compound & space group & system & functional & remark & result \\
\hline
amorphous Sb$_{38}$Se$_{62}$ & - & - & ML-r²SCAN+D3 & a learned potential made the glass & estimated E$_{g}$ excluding tail states 1.31 eV \\
Mo(110) on LaPO4(001) (monazite structure) & - & - & ML-r²SCAN+rVV10 & this method failed a lab check & separation work 1.14 J/m² \\
SrGa2P2 & P2/m & (001) surface & ML-r2SCAN meta-GGA & - & ionization potential 3.68 eV \\
Mg2ZnP2 & Ibam & (121) surface & ML-r2SCAN meta-GGA & - & ionization potential 4.31 eV \\
junction between β-(In$_{x}$Ga$_{1-x}$)$_{2}$O$_{3}$ (x = 0.25) and β-Al$_{1.25}$In$_{0.5}$Ga$_{0.25}$O$_{3}$ on β-Al$_{0.25}$In$_{0.5}$Ga$_{1.25}$O$_{3}$(001) & - & - & an ML model of a dielectric-dependent hybrid + spin-orbit coupling & this method failed a lab check & hole barrier from β-In$_{0.5}$Ga$_{1.5}$O$_{3}$ into β-Al$_{1.25}$In$_{0.5}$Ga$_{0.25}$O$_{3}$ 0.25 eV \\
TlHg5Br11 & C2/m & Br migration by the vacancy mechanism, charge: -1, path: the easiest & ML-r²SCAN+rVV10 on a learned potential's paths & - & E$_{m}$ 0.71 eV \\
rhombohedral LaSi$_{2}$N$_{3}$Cl$_{2}$ & R32, No. 155 & at T = 300 K & ML-r2SCAN meta-GGA & - & phonon thermal conductivity of the isotopically pure crystal 5.3 W/mK \\
monoclinic potassium dimolybdate (K$_{2}$Mo$_{2}$O$_{7}$) & Cm, No. 8 & - & ML-HSE06 hybrid DFT & - & estimated VBM–CBM gap 4.84 eV \\
TaNi$_{2}$Ga/H-terminated diamond(100) Schottky junction & - & - & ML-r²SCAN with HSE06 band edges & this method failed a lab check & E$_{c}$ − E$_{F}$ at the interface 4.91 eV \\
cubic C(111) covered by Al(110) & - & - & ML-r²SCAN+rVV10 with HSE06 band edges & this method failed a lab check & E$_{c}$ − E$_{F}$ at the interface 4.15 eV \\
film of crystalline Zr$_{3}$AlN$_{4}$ on a-ZrO$_{2}$, interfacial oxygen 7 nm⁻² & - & - & ML-r2SCAN meta-GGA & a learned potential made the glass; this method failed a lab check & effective gate work function φ$_{m}$,eff 4.15 eV \\
monoclinic Ge$_{2}$P$_{2}$Se$_{6}$ & P2$_{1}$/c, No. 14 & - & ML-r2SCAN meta-GGA & without LO-TO splitting & highest Γ-point phonon frequency 473 cm⁻¹ \\
triclinic Ca$_{8}$Al$_{10}$O$_{5}$(BO$_{3}$)$_{12}$ & P$\bar{1}$, No. 2 & Ca-site Fe & ML-HSE06 hybrid DFT & further charges may be stable & (0/-1) charge transition level above the VBM 5.40 eV \\
tetragonal RbTaAs$_{2}$(100) & I$\bar{4}$2d, No. 122 & - & ML-r2SCAN meta-GGA & - & ionization potential 3.91 eV \\
amorphous Zr83Mo11O6 at 2.374 g/cm³ & - & - & ML-r2SCAN meta-GGA & a learned potential made the glass & DC dielectric constant 17.4 \\
S in the Cu matrix (T = 900 K) & - & - & ML-r2SCAN meta-GGA & - & grain boundary segregation free energy -0.93 eV \\
BaAuSi & Imm2 & - & ML-r²SCAN+rVV10 & - & formation energy from the elements -0.67 eV/atom \\
monoclinic N$_{2}$GeO$_{4}$ & P2$_{1}$/c, No. 14 & O-site Cl, growth conditions most conducive to defect formation & ML-r²SCAN with HSE06 band edges & further charges may be stable & ΔH$_{f}$ (E$_{F}$ = E$_{VBM}$ + E$_{g}$/2) 2.41 eV \\
triclinic K$_{7}$Ba$_{8}$Ta$_{8}$(SH)S$_{31}$ & P1, No. 1 & - & ML-HSEsol & - & estimated VBM–CBM gap 3.12 eV \\
a-LuTaO$_{4}$/Ge & - & - & ML-r²SCAN with hybrid band edges & a learned potential made the glass; this method failed a lab check & electron barrier from Ge into LuTaO$_{4}$ 2.35 eV \\
rhombohedral Ti$_{2}$Ga$_{4}$C$_{5}$ & R$\bar{3}$m, No. 166 & neutral C vacancy, C-rich regime & ML-r2SCAN meta-GGA & - & E$_{f}$ -0.72 eV \\
amorphous 79PbO-21BaO (mol%) & - & - & ML-r²SCAN with HSE06's shift & a learned potential made the glass; this method failed a lab check & estimated Tauc optical gap 2.51 eV \\
amorphous Si$_{34}$Te$_{45}$Se$_{21}$ & - & - & ML-r²SCAN with HSE06's shift & a learned potential made the glass; this method failed a lab check & estimated Tauc optical gap 1.45 eV \\
FeAlF6 & R-3 & - & ML-r²SCAN+U & without LO-TO splitting & highest Γ-point phonon frequency 666 cm⁻¹ \\
orthorhombic neodymium(III) hydroxide (Nd(OH)$_{3}$) & Pmm2, No. 25 & migration of the O interstitial, ion charge: 1, path: the easiest & ML-r²SCAN on a learned potential's paths & - & E$_{m}$ 0.63 eV \\
cubic ordered Mg$_{0.25}$Cd$_{0.75}$O & P$\bar{4}$3m, No. 215 & Mg-site Np & ML-r²SCAN with HSE06 band edges & further charges may be stable & (+1/0) charge transition level above the VBM 2.00 eV \\
trigonal RbPt$_{2}$IrSe$_{6}$ & P$\bar{3}$1m, No. 162 & - & ML-r²SCAN+rVV10 & - & m$_{h}$* 1.44 m₀ \\
monolayer Bi$_{2}$Te$_{3}$ contacted by Ru(0001) & - & - & ML-r²SCAN+rVV10 & - & energy per unit area to separate the interface into unrelaxed slabs 1.90 J/m² \\
monolayer BiOBr on Ca2N & - & - & ML-r²SCAN+rVV10 & - & energy per unit area to separate the interface into unrelaxed slabs 1.56 J/m² \\
monoclinic ordered Sn$_{0.75}$Ge$_{0.25}$S & Pm, No. 6 & Sn on the S site, growth conditions most conducive to defect formation & ML-r²SCAN with HSE06 band edges & further charges may be stable & ΔH$_{f}$ (E$_{F}$ = E$_{VBM}$ + E$_{g}$/2) 1.81 eV \\
junction between In$_{x}$Ga$_{1-x}$P (x = 0.625) and Al$_{0.125}$Ga$_{0.875}$As$_{0.9375}$P$_{0.0625}$ on InP(110) & - & - & ML-HSE06 + spin-orbit coupling & this method failed a lab check & hole barrier from In$_{0.625}$Ga$_{0.375}$P into Al$_{0.125}$Ga$_{0.875}$As$_{0.9375}$P$_{0.0625}$ -0.38 eV \\
hexagonal Ra$_{5}$V$_{3}$O$_{12}$Cl & P6$_{3}$/m, No. 176 & - & ML-r²SCAN+U & - & m$_{h}$* 11.2 m₀ \\